Estimated by a model fitted to DFT

ML-estimated HSE06 predicts that C on As's site next to W on Ga's site in zinc-blende GaAs has a charge-conserving binding energy for C_As(-1) + W_Ga(0) → C_As–W_Ga(-1) of 0.12 eV. ML-predicted r2SCAN gives Ru substituting Si and migrating via a Si vacancy in charge state -2 in 4H-SiC an energy barrier for diffusion (excluding formation) of 3.65 eV. ML-HSE06 predicts that B on Si's site next to Zr on Si's site in hafnon, HfSiO4 has an energy gain upon B_Si(-1) + Zr_Si(-1) → B_Si–Zr_Si(-2) of 0.02 eV. ML-predicted HSE06 predicts that Y in place of one Mg atom beside a Na atom occupying a Mg site in periclase (MgO) has a defect-pair binding energy for Na_Mg(-1) + Y_Mg(+1) → Na_Mg–Y_Mg(0) of 0.43 eV. ML-estimated HSE06 predicts that interstitial H next to interstitial Li in α-Al2O3 (remark: shallow levels aren't counted) has a transition level above valence band (+2/0) of 4.89 eV. estimated HSE06 gives Mg on Be's site next to interstitial H in bromellite (BeO) (remark: shallow levels aren't counted) a ε(+1/-1) − E_V of 5.3 eV. ML-estimated HSE06 predicts that a single Ni interstitial as a nearest neighbour of Ga occupying one Ge site in diamond-cubic Ge (remark: shallow levels aren't counted) has a transition level above valence band (0/-1) of 0.28 eV. surrogate HSE06 gives the nearest-neighbour pair of Ca at a site normally held by Ga and an interstitial Cl atom in monoclinic Ga2O3 (remark: shallow levels aren't counted) a -1/-2 ionization level above the VBM of 3.86 eV.